Predictions of a model fitted to DFT for materials that may not exist (not calculations):

Crystal  Functional  Remark  ΔVT [V]
a-SiO2/(Sc,V)Ox/a-HfO2 (Sc:V = 50:50 in the interlayer)  ML-r2SCAN  a learned potential made the glass; this method failed a lab check; the HfO2 is largely crystalline  -0.157
a-SiO2/(Mo,Sc)Ox/a-HfO2 (Mo:Sc = 75:25 in the interlayer)  ML-r2SCAN  a learned potential made the glass; this method failed a lab check; the HfO2 is largely crystalline  -0.197
a-SiO2/(Ga,Sr)Ox/a-HfO2 (Ga:Sr = 50:50 in the interlayer)  ML-r2SCAN  a learned potential made the glass; this method failed a lab check; the HfO2 is largely crystalline  -0.619
amorphous SiO2/HfO2 with an oxide layer of 75% Tb and 25% Be  ML-r2SCAN  a learned potential made the glass; this method failed a lab check; the HfO2 is largely crystalline  -0.330
a-SiO2/(Zr,Mo)Ox/a-HfO2 (Zr:Mo = 75:25 in the interlayer)  ML-r2SCAN  a learned potential made the glass; this method failed a lab check; the HfO2 is largely crystalline  -0.143
a-SiO2/(Ta,La)Ox/a-HfO2 (Ta:La = 75:25 in the interlayer)  ML-r2SCAN  a learned potential made the glass; this method failed a lab check; the HfO2 is largely crystalline  -0.264
amorphous SiO2/HfO2 with a dipole layer of Be oxide (3.6×10¹⁴ cations/cm²)  ML-r2SCAN  a learned potential made the glass; this method failed a lab check; the HfO2 is largely crystalline  0.054
a-SiO2/(Ba,W)Ox/a-HfO2 (Ba:W = 50:50 in the interlayer)  ML-r2SCAN  a learned potential made the glass; this method failed a lab check; the HfO2 is largely crystalline  -0.815
a-SiO2/(B,Sr)Ox/a-HfO2 (B:Sr = 50:50 in the interlayer)  ML-r2SCAN  a learned potential made the glass; this method failed a lab check; the HfO2 is largely crystalline  -0.783
amorphous SiO2/HfO2 with a dipole layer of Nb oxide (10.9×10¹⁴ cations/cm²)  ML-r2SCAN  a learned potential made the glass; this method failed a lab check; the HfO2 is largely crystalline  -0.238
amorphous SiO2/HfO2 with an oxide layer of 75% Th and 25% Nb  ML-r2SCAN  a learned potential made the glass; this method failed a lab check; the HfO2 is largely crystalline  -0.289
SiO2/HfO2 (amorphous, oxide dipole layer with La/U = 50/50, La + U dose: 10.9×10¹⁴ atoms/cm²)  ML-r2SCAN  a learned potential made the glass; this method failed a lab check; the HfO2 is largely crystalline  -0.327